Estimates for ideal, clean interfaces

{"formula": "cubic cobalt disilicide (111) grown on tetragonal tantalum phosphide (101)", "xc": "estimated r²SCAN+rVV10", "work of separation [J/m²]": 2.89}
{"formula": "R-3m BaGeF6(01-12) on I41/amd YVO4(100)", "xc": "estimated r²SCAN+rVV10", "work of separation [J/m²]": 0.47}